Task: estimate the ML-r²SCAN+rVV10 with HSE06 band edges result for interstitial H in Ba(AsF6)2 (P1) (in the growth that favours it most) (remark: further charges may be stable).
Answer: E_form (E_F at midgap) 0.59 eV

Task: estimate the ML-HSE06 with spin–orbit coupling result for In0.6875Ga0.3125As/In0.4375Ga0.5625As0.75Sb0.25 on InP(110) (remark: this method failed a lab check).
Answer: VBM of In0.6875Ga0.3125As relative to In0.4375Ga0.5625As0.75Sb0.25 -0.25 eV